Within ML-r2SCAN+rVV10, TiN(001) on CaZrO3(001) (orthorhombic perovskite structure) (remark: this method failed a lab check) is found to have a work of separation of 1.39 J m-2.
Al(111) on Ta-ended Ta2N(0001) (ε-Fe2N structure) was studied in ML-r2SCAN+rVV10 (remark: this method failed a lab check), where its work of separation equals 4.25 J m-2.
Within ML-r2SCAN+rVV10, Sn(100)/PdSi(111) (remark: this method failed a lab check) is found to have a work of separation of 1.60 J m-2.
Within ML-r2SCAN+rVV10, CoAl(110)/LaAlO3(10−14) (remark: this method failed a lab check) is found to have a work of separation of 1.39 J m-2.
Cd(0001)/HfC(110) was studied in ML-r2SCAN+rVV10 (remark: this method failed a lab check), where its work of separation equals 2.47 J m-2.
Within ML-r2SCAN+rVV10, Ag(001)/LiTaO3(11−20) (remark: this method failed a lab check) is found to have a work of separation of 0.73 J m-2.
Within ML-r2SCAN+rVV10, CoAl(110)/Si-terminated La2SiO5(010) (remark: this method failed a lab check) is found to have a work of separation of 0.97 J m-2.
Within ML-r2SCAN+rVV10, Sc(0001)/Sr-terminated SrMoO3(001) (remark: this method failed a lab check) is found to have a work of separation of 1.84 J m-2.